Estimates from a network trained on simulations (not first-principles results):

formula, symmetry, system, theory, remark, result
"melt-quenched amorphous Si–Mg–B–O (22.6 at.% Si, 10.5 at.% Mg, 4.5 at.% B and 62.4 at.% O)", -, -, ML-r²SCAN+rVV10, a learned potential made the glass, elastic modulus (E) 72 GPa
(301)-oriented Ba1 N5 W4 surface, P4/mmm, -, ML-r2SCAN, -, vacuum work function 3.49 eV
Ag40 In2 Mg2 Zn3, P-4m2, -, ML-r2SCAN, -, shear modulus G 26.0 GPa
(13-44)-oriented Li1 S2 Sb1 surface, R-3, from the bulk band edges, ML-r2SCAN, -, valence band maximum below the vacuum level 5.50 eV
AlInP2 (112) [zincblende (110)] with a DyH2 (111) overlayer, -, -, ML-r²SCAN+rVV10, this method failed a lab check, work of separation 1.45 J/m²
Si3Sb2S11, I-43d, -, ML-r²SCAN+rVV10, -, shear modulus G 12.9 GPa
Au2InGa3, P-4m2, -, ML-r2SCAN, -, bulk modulus K 86 GPa
Hg5 Na1 Pt3, Aem2, -, ML-r2SCAN, -, predicted VBM–CBM gap 0.00 eV
"melt-quenched amorphous Y–Hf–La–Si–O (23.3 at.% Y, 6.1 at.% Hf, 5.7 at.% La, 3.1 at.% Si and 61.8 at.% O)", -, -, ML-r²SCAN with HSE06's shift, a learned potential made the glass; this method failed a lab check, predicted Tauc gap 5.46 eV
Ca2Bi2Te5, P-3m1, "interstitial Te, in the growth that favours it most", ML-r²SCAN with HSE06 band edges, further charges may be stable, midgap formation energy 1.84 eV
Ag1 In2 Li1 Te4, Pc, T = 300 K, ML-r2SCAN, -, κ_L (isotopically pure) 1.93 W/(m·K)
Co1 Cr1 Mn3 O18 W4, P2_1/c, -, ML-r²SCAN+U, -, formation enthalpy -2.15 eV atom⁻¹
"P63mc CdBr2(0001) [4H polytype] on Fm-3m RbI(110), fit 4", -, -, ML-r²SCAN+rVV10, this method failed a lab check, work of separation 0.13 J/m²
(20-21)-oriented Al2 Mg2 O5 surface, P-3m1, -, ML-r2SCAN, -, surface energy σ 1.27 J/m²
amorphous Si19Se68S13, -, -, ML-r²SCAN+D3, a learned potential made the glass, energy of formation per atom -0.21 eV atom⁻¹
Fe(110) on ZnTiO3(0001) (ilmenite structure), -, -, ML-r²SCAN+rVV10, this method failed a lab check, work of separation 1.46 J/m²